The numbers that follow are not calculations or measurements: all are machine-learned estimates of what the specified method would give. Some random noise has been added.

The value we adopt for the ML-predicted HSE06 pair binding energy (neutral charge states, negative if unbound) of substitutional La on the Si site in the first coordination shell of interstitial H in silicon is 2.3 eV.
Here the neutral-pair binding energy for a defect pair in silicon with the Hf interstitial next to substitutional Cd on the Si site is given by ML-predicted HSE06 as 2.2 eV.
ML-predicted HSE06 | a single Ag interstitial as a nearest neighbour of a single N atom replacing Si in Si | neutral complex binding energy | about 1.76 eV
For substitutional Au on the Ge site with the C-on-Si substitution as its nearest neighbour in SiGe (remark: all defects neutral), the pairwise binding energy expected from ML-predicted HSE06 is 0.2 eV.
The short answer is that the ML-predicted HSE06 attachment energy (one extra neutral interstitial joining a neutral cluster, positive if bound) for the Ga4V cluster in silicon after capturing the Cu interstitial is 2.4 eV.
What does ML-predicted HSE06 give for the interstitial binding energy (relative to the existing neutral cluster and a distant neutral interstitial, positive if bound) of the defect in silicon made by adding interstitial Nb to the vacancy-centred B3V cluster? 4.07 eV.
Question: For the nearest-neighbour pair of substitutional Ca on the Si site and the Si monovacancy in SiGe, ordered as zinc blende (the real alloy is random), what is the binding energy (drop in energy from two distant neutral defects to one neutral pair) in ML-predicted HSE06? Answer: about 2.90 eV.
In ML-predicted HSE06, the neutral-state binding energy associated with S on a host lattice site adjacent to a substitutional C atom in Si (Fd-3m) is 1.04 eV.
